ML-PBEsol predicts that the orthorhombic Cl1 O3 Sc2 Sn1 (023) surface (space group Cmcm) has a work function φ of 3.97 eV.

ML-r2SCAN gives hexagonal H9 Rb2 Tc1 (space group P-62m) a predicted VBM–CBM gap of 5.20 eV.